Output of a DFT surrogate for known or invented materials (not calculations):

When Cs₁₂Sr₈Y₅Mg₁₀ (R-3m, No. 166) is calculated with ML-r²SCAN, the Re(ε) at 633 nm is -4.0.
We ran ML-r²SCAN on Ir2InSi2 (I4/mmm) and found that its Re(ε) at 633 nm is 0.3.
When Zn₄Zr₂Ga₅ (C2/m, No. 12) is calculated with ML-r²SCAN, the Re(ε) at 633 nm is 3.1.
When TePtSb3 (Cmcm) is calculated with ML-r²SCAN, the Re(ε) at 633 nm is 2.9.
We ran ML-r2SCAN+rVV10 on Y₂Hf₂PoSb₃P (R-3m, No. 166) and found that its Re(ε) at 633 nm is 7.7.
We ran ML-r²SCAN on ScPd7 (P3) and found that its Re(ε) at 633 nm is -6.4.
When BeGe₃AuAl (Cmcm, No. 63) is calculated with ML-r²SCAN, the Re(ε) at 633 nm is 1.5.
When Ca₆CuPt₅ (Cmmm, No. 65) is calculated with ML-r²SCAN, the Re(ε) at 633 nm is -15.4.
We ran ML-r²SCAN on Pd4PtSi (Cmmm) and found that its Re(ε) at 633 nm is -9.5.
We ran ML-r²SCAN on YPd₆As₄ (P-6m2, No. 187) and found that its Re(ε) at 633 nm is -2.0.
We ran ML-r²SCAN on Y₂GeSn (R3m, No. 160) and found that its Re(ε) at 633 nm is 7.2.
When Y2Al2CoPt3 (P4/mmm) is calculated with ML-r²SCAN, the Re(ε) at 633 nm is -3.6.
We ran ML-r²SCAN on Ca3Pd2Ga7 (R-3m) and found that its Re(ε) at 633 nm is -10.2.
We ran ML-r²SCAN on TaRuSi (Pnma, No. 62) and found that its Re(ε) at 633 nm is 8.0.
We ran ML-r²SCAN on PtCu₈ (I4/mmm, No. 139) and found that its Re(ε) at 633 nm is -12.2.
We ran ML-r²SCAN on ScHfMgGe₃ (Amm2, No. 38) and found that its Re(ε) at 633 nm is 3.9.
We ran ML-r²SCAN on Pt2Pd8Ag (C2/m) and found that its Re(ε) at 633 nm is -17.7.
We ran ML-r²SCAN on Sc2GePdCu4 (Amm2) and found that its Re(ε) at 633 nm is 0.7.
When Ba₃Au₄Bi₄ (Immm, No. 71) is calculated with ML-r2SCAN+rVV10, the Re(ε) at 633 nm is 2.8.
We ran ML-r²SCAN on TaFe2Ga (P4/mmm) and found that its Re(ε) at 633 nm is 7.1.
When Mg₇Sc₁₂Ag₅Pd (C2, No. 5) is calculated with ML-r²SCAN, the Re(ε) at 633 nm is -5.0.
We ran ML-r²SCAN on Ru2IrNi (P4/mmm) and found that its Re(ε) at 633 nm is -27.9.
We ran ML-r²SCAN on Sc₃Nb₂Bi₃ (Cmmm, No. 65) and found that its Re(ε) at 633 nm is 5.4.
When Bi₂MgIn (Fm-3m, No. 225) is calculated with ML-r²SCAN, the Re(ε) at 633 nm is -4.7.
When LaPd₂InSb (P4/nmm, No. 129) is calculated with ML-r²SCAN, the Re(ε) at 633 nm is -1.6.
When Zn₂GaO₄ (I4/mmm, No. 139) is calculated with ML-r²SCAN, the Re(ε) at 633 nm is -0.2.
When Mg8Al12Si3Ni47Pt10 (P1) is calculated with ML-r²SCAN, the Re(ε) at 633 nm is -8.0.
When Lu2NiAl (Fm-3m) is calculated with ML-r²SCAN, the Re(ε) at 633 nm is 3.1.
We ran ML-r²SCAN on SrNi2Ga3 (Cmcm) and found that its Re(ε) at 633 nm is -0.5.
When Y2UMn8Pt9 (R-3m) is calculated with ML-r²SCAN, the Re(ε) at 633 nm is -1.2.
When PdRuMoO₆ (Pc, No. 7) is calculated with ML-r²SCAN, the Re(ε) at 633 nm is 5.3.
When MnNiSb₂ (P-3m1, No. 164) is calculated with ML-r²SCAN, the Re(ε) at 633 nm is -6.7.